Machine-learning estimates for known or invented materials (not calculations):

ML-r²SCAN gives triclinic NbV7Mg4 (P-1) a plasma energy ħω_p of 2.01 eV.
ML-HSE gives a Ni_Ge center in tetragonal GeS2 (P4_2/nmc) (remark: further charges may be stable) a trap level Et − Ev (0/−1) of 0.69 eV.
ML-r²SCAN predicts that trigonal Zn3NiZr2O9 (P3c1) has an optical dielectric constant of 7.17.
ML-HSE06+SOC predicts that AlAs0.0625Sb0.9375/AlSb on AlSb(001) (remark: this method failed a lab check) has a conduction band offset ΔEc (positive if lower in AlAs0.0625Sb0.9375) of 0.04 eV.
ML-r²SCAN+rVV10 predicts that 41Ga2O3–50.7MgO–8.2P2O5 glass (mol%) (remark: a learned potential made the glass) has a density of 4.19 g/cm3.
ML-HSE predicts that Si0.77La0.19Ti0.04O1.096N0.54 glass (remark: a learned potential made the glass) has a predicted electronic band gap taking tail states into account of 3.78 eV.
an ML model of a dielectric-dependent hybrid+SOC gives the PbHfO3/BaSnO3 heterojunction, strained to La0.5Bi0.5LuO3 (001) (remark: this method failed a lab check) a valence band offset ΔEv (positive if lower in BaSnO3) of 1.20 eV.
ML-r²SCAN+rVV10 gives rhombohedral Zr23ScPb7N9 (R-3m) a plasma energy ħω_p of 2.57 eV.
ML-r²SCAN+rVV10 predicts that rhombohedral KRbSn2Br6 (R3) has a mh of 0.296 mₑ.
an ML model of a learned potential gives amorphous Se52Ta48 oxide a density of 5.06 g/cm3.
ML-HSE06 on a learned potential's paths gives Ca diffusion via vacancies in orthorhombic Sr2CaS3 (Pnma) (ion charge: 2, path: the easiest) a migration energy ΔEm of 1.91 eV.
ML-r²SCAN+U gives rhombohedral La2ZrMgO6 (R-3) (remark: without LO-TO splitting) a highest-frequency Γ mode without LO–TO splitting of 707 cm⁻¹.
ML-r²SCAN predicts that cubic Ca6PdO8 (Fm-3m) (calculated at 300 K) has a lattice contribution to thermal conductivity in the isotopically pure limit of 11.5 W/(m K).
ML-r²SCAN gives monoclinic Sc2CoIn (C2/m) a predicted band gap Eg of 0.00 eV.
ML-r²SCAN+U predicts that a (0001)-oriented surface of rhombohedral ZrSiO3 (R-3) has a VBM depth below vacuum of 5.52 eV.
an ML model of a dielectric-dependent hybrid+SOC gives the SrSnO3/NaSbO3 heterojunction, strained to BaSnO3 (001) (remark: this method failed a lab check) a valence band offset ΔEv (positive if lower in NaSbO3) of -0.17 eV.